Estimates for ideal, clean interfaces

When Ni2Si(001) [Pnma] on LiRhO2(10-14) [R-3m] is calculated with ML-predicted r²SCAN+rVV10 (remark: this method failed a lab check: work of separation), the work of separation W_sep is 2.4 J/m².
When Ti6Ge5(010) [Ibam] on La2O2S(01-11) [P-3m1] is calculated with ML-predicted r²SCAN+rVV10 (remark: this method failed a lab check: work of separation), the work of separation W_sep is 1.1 J/m².
When Ba3V2O8(0001) [R-3m] on GaN(11-20) [P6_3mc] is calculated with ML-predicted r²SCAN+rVV10, the work of separation W_sep is 0.7 J/m².
We ran ML-predicted r²SCAN+rVV10 on Pnna GeAsSe(001) on P-3m1 Cs2PtC2(11-20) and found that its work of separation W_sep is 0.6 J/m².
When La10Si8O3(10-10) [P6/mmm] on ScTaO4(010) [P2/c] is calculated with ML-predicted r²SCAN+rVV10 (remark: this method failed a lab check: work of separation), the work of separation W_sep is 1 J/m².
We ran ML-predicted r²SCAN+rVV10 on YRh2(110) [Fd-3m] on Ni3N(10-11) [P6_322] and found that its work of separation W_sep is 3.8 J/m².
We ran ML-predicted r²SCAN+rVV10 on Fm-3m Co2FeSi(110) on Cmcm ScGe(010) and found that its work of separation W_sep is 2.9 J/m².
When BaNbO3(100) [Pm-3m] on Ca4P2O(001) [I4/mmm] is calculated with ML-predicted r²SCAN+rVV10 (remark: this method failed a lab check: work of separation), the work of separation W_sep is 1.2 J/m².
We ran ML-predicted r²SCAN+rVV10 on Ti3AlC2(0001) [P6_3/mmc] on LaPt2(111) [Fd-3m] and found that its work of separation W_sep is 3.6 J/m².
When P6/mmm HfB2(0001) on F-43m SiGe(110) is calculated with ML-predicted r²SCAN+rVV10 (remark: this method failed a lab check: work of separation), the work of separation W_sep is 4 J/m².
We ran ML-predicted r²SCAN+rVV10 on ZnS(110) [F-43m] on Sr3P2O8(01-12) [R-3m] and found that its work of separation W_sep is 1.1 J/m².
We ran ML-predicted r²SCAN+rVV10 on Fm-3m La(100) on Pnma Ba3GeO(010) (remark: this method failed a lab check: work of separation) and found that its work of separation W_sep is 1.1 J/m².